Machine-learning estimates for known or invented materials (not calculations):

| compound | functional | remark | effective work function [eV] |
|---|---|---|---|
| V₃Sc/amorphous SiO₂ interface | ML-r²SCAN | a learned potential made the glass; this method failed a lab check | 3.40 |
| crystalline Ru3Ta on amorphous HfO2 with 4.5 O/nm² between them | ML-r²SCAN | a learned potential made the glass; this method failed a lab check | 4.50 |
| crystalline FeWC2 on amorphous ZrO2 | ML-r²SCAN | a learned potential made the glass; this method failed a lab check | 4.40 |
| CdHf/amorphous HfSiO₄ interface | ML-r²SCAN | a learned potential made the glass; this method failed a lab check | 3.87 |
| crystalline ScZrN2 on amorphous ZrO2 | ML-r²SCAN | a learned potential made the glass; this method failed a lab check | 3.48 |
| crystalline Mo₃W/amorphous HfO₂ interface, with 4.5 interfacial O atoms per nm² | ML-r²SCAN | a learned potential made the glass; this method failed a lab check | 4.18 |
| crystalline VC/amorphous ZrO₂ interface | ML-r²SCAN | a learned potential made the glass; this method failed a lab check | 4.32 |
| SbZr/amorphous ZrO₂ interface, with 7 interfacial O atoms per nm² | ML-r²SCAN | a learned potential made the glass; this method failed a lab check | 3.91 |
| Au₃Mg/amorphous HfSiO₄ interface | ML-r²SCAN | a learned potential made the glass; this method failed a lab check | 4.20 |
| CrW/amorphous HfO₂ interface, with 2 interfacial O atoms per nm² | ML-r²SCAN | a learned potential made the glass; this method failed a lab check | 4.06 |
| Pt₃Bi/amorphous ZrO₂ interface, with 4.5 interfacial O atoms per nm² | ML-r²SCAN | a learned potential made the glass; this method failed a lab check | 5.36 |
| crystalline Al₃Tc/amorphous ZrO₂ interface | ML-r²SCAN | a learned potential made the glass; this method failed a lab check | 3.68 |
| FeMo on amorphous HfSiO4 | ML-r²SCAN | a learned potential made the glass; this method failed a lab check | 4.22 |
| Pd₃Sr/amorphous HfO₂ interface | ML-r²SCAN | a learned potential made the glass; this method failed a lab check | 4.01 |
| crystalline BaC/amorphous HfO₂ interface | ML-r²SCAN | a learned potential made the glass; this method failed a lab check | 3.37 |
| crystalline HfRuN₂/amorphous Al₂O₃ interface | ML-r²SCAN | a learned potential made the glass; this method failed a lab check | 4.07 |